Crystal & Theory & Remark & Result \\
\hline
AlAs0.625P0.375/AlAs0.9375Sb0.0625 on GaAs(001) & ML-HSE06 + spin-orbit coupling & this method failed a lab check & E_c(AlAs0.9375Sb0.0625) - E_c(AlAs0.625P0.375) 0.16 eV \\
CdSe–In0.1875Al0.8125As0.125Sb0.875 heterointerface, pseudomorphic on GaSb(001) & ML-HSE06 + spin-orbit coupling & this method failed a lab check & E_c(In0.1875Al0.8125As0.125Sb0.875) - E_c(CdSe) 1.26 eV \\